Values estimated by a neural network for real and hypothetical materials:

Q: What does ML-r2SCAN+rVV10 give for the (112) surface of La2Pd4InGe3 [P-4m2]?
A: The surface energy is 1.3 J/m2.

Task: estimate the ML-DFT-r2SCAN result for the (100) Ca₂₃Si₅N₂₂ surface [Pm].
Answer: surface energy 1.0 J/m2

Q: What does ML-DFT-r2SCAN give for the (101) HoRh₂Al₂ surface [I4/mmm]?
A: The surface energy is 1.8 J/m2.

Q: What does ML-DFT-r2SCAN give for the (102) Mg₃CoS₄ surface [Pmc2₁]?
A: The surface energy is 0.7 J/m2.

Q: What does ML-DFT-r2SCAN give for the (112̄0) Ti₉ZnGa₂ surface [R3c]?
A: The surface energy is 2.0 J/m2.

Q: What does ML-DFT-r2SCAN give for the (0001) Nb₂Be₃Al surface [P6₃/mmc]?
A: The surface energy is 2.5 J/m2.

Q: What does ML-DFT-r2SCAN give for the (001) V₃W₄ surface [I4/mmm]?
A: The surface energy is 3.5 J/m2.

Task: estimate the ML-DFT-r2SCAN result for the (010) CuPbSi₂O₆ surface [Cmcm].
Answer: surface energy 0.6 J/m2

Task: estimate the ML-DFT-r2SCAN result for the (001) surface of Tl2GaBTe4 [I-42m].
Answer: surface energy 0.2 J/m2

Q: What does ML-DFT-r2SCAN give for the (101) Ti₂RhCu₃ surface [Fddd]?
A: The surface energy is 2.0 J/m2.

Q: What does ML-r2SCAN+rVV10 give for the (001) AuAs₁₅ surface [P1̄]?
A: The surface energy is 0.2 J/m2.

Q: What does ML-DFT-r2SCAN give for the (110) SnCu₁₆Ga₈Al₇Te₃₂ surface [P4̄]?
A: The surface energy is 0.4 J/m2.